monolayer PbI2 on Y(0001) by ML-r²SCAN+rVV10 with HSE06 band edges (remark: this method failed a lab check) -> Schottky barrier to the conduction band 1.20 eV
monolayer ZrS2 on Cd(10-10) by ML-r²SCAN+rVV10 with HSE06 band edges (remark: this method failed a lab check) -> Schottky barrier to the conduction band 0.29 eV
1L-WSi₂N₄ in contact with Ag(100) by ML-r²SCAN+rVV10 with HSE06 band edges (remark: this method failed a lab check) -> Schottky barrier to the conduction band 0.61 eV
monolayer WS2 on VTe2 by ML-r²SCAN+rVV10 with HSE06 band edges (remark: this method failed a lab check) -> Schottky barrier to the conduction band 1.06 eV